Predictions of a model fitted to DFT for materials that may not exist (not first-principles results):

Crystal; Symmetry; Method; Remark; Result
alumina covered by MgSb; -; ML-r²SCAN; a learned potential made the glass; unrelaxed work of separation 1.50 J/m²
LaPtZnGa2; P4/nmm, tetragonal; ML-r²SCAN; -; shear modulus 35.4 GPa
hexagonal beryllium (0001)/rhombohedral aluminum fluoride (01-12) interface; -; ML-r2SCAN+rVV10 with HSE06 band edges; this method failed a lab check; electron barrier 2.85 eV
glassy Ba0.6W0.4O1.035N0.51; -; ML-r2SCAN+rVV10; a learned potential made the glass; density 6.09 g/cm³